In place of calculations or measurements, all entries below give a machine-learned model's estimate of what the named method would yield. Some random noise has been added.

The surrogate r2SCAN number for the relaxed work of separation (cost per unit area of detaching the film, with the impurity on the more favourable face) of an interface holding Zr at 10.2 atoms per nm² between Mg(0001) and TiB(210) (FeB structure) (remark: not checked against measurements) is about 1.80 J/m2.
Surrogate r2SCAN puts the relaxed separation work for an interface holding 7.0 atoms of H per square nanometre between Sn(100) and fluorite-type CaF2(111) (remark: not checked against measurements) at 0.0 J/m2.
The work of separation after relaxation obtained with surrogate r2SCAN+rVV10 for CoAl(110) in contact with Co-ended FeSi-type CoSi(111) across an interface containing 12.8 Ti atoms per square nanometre (remark: this method has passed no lab check, and failed one on pairs that react) is 4.5 J/m².
The predicted relaxed work of adhesion for the NiAl(110)/VSi-ended V3Si(001) (A15 structure) stack with 2/3 ML of Si between the layers (remark: not checked against measurements), using surrogate r2SCAN, is 2.4 J/m².
For the work of separation after relaxation of Au(001) on rutile-type IrO2(101) with 1.0e15 atoms/cm² of H where the two meet (remark: this method has passed no lab check, and failed one on pairs that react), surrogate r2SCAN+rVV10 yields about 0.71 J/m².
Going by surrogate r2SCAN, the separation energy per unit area (after relaxation, impurity kept on the side that minimizes the energy) for the Cr(110)/rock salt-type KCl(110) interface with 1.0e15 atoms/cm² of Cl (remark: not checked against measurements) should be about 0.03 J/m².
